Values estimated by a neural network for possibly hypothetical materials (not calculations).

an ML model of a learned potential run on amorphous 89SiO2-11SrO (mol%) finished: ρ = 2.45 g/cm^3